Learned estimates of DFT results for real and hypothetical materials (not first-principles results).

Compound & Symmetry & System & Functional & Result \\
\hline
orthorhombic Hf₂Ni₂Bi & Cmmm, orthorhombic & (010) surface & an ML model of the study of adsorption in HSE06 (starting from r2SCAN's structures) & adsorption energy E_ads of H at the HSE06 level -0.9 eV \\
orthorhombic Pr₅Ag₅Sn₃Ge₂ & Pnma, orthorhombic & (301) surface & an ML model of the study of adsorption in HSE06 (starting from r2SCAN's structures) & CO adsorption energy (HSE06) -1.1 eV \\
monoclinic GaNbO₃ & C2/m, monoclinic & (100) surface & an ML model of the study of adsorption in HSE06 (starting from r2SCAN+U's structures) & H₂O adsorption energy (HSE06) -0.6 eV \\
orthorhombic YPdIn₄ & Cmcm, orthorhombic & (001) surface & ML-DFT (r2SCAN) & adsorption energy of NH₃ calculated with the r²SCAN functional -1.0 eV \\
orthorhombic HfAl & Cmcm, orthorhombic & (152) surface & ML-RPBE & S adsorption energy (RPBE) -2.7 eV \\
Rh2AgNi & R3m & (0001) surface & ML-RPBE & RPBE E_ad(CO) -0.4 eV \\
Y2NbN & C2/m & (001) surface & ML-RPBE & N adsorption energy (RPBE) -1.7 eV \\
hexagonal Ti₃V₂Si₃ & P6₃/mcm, hexagonal & (0001) surface & ML-RPBE & RPBE E_ad(HCOO) -3.2 eV \\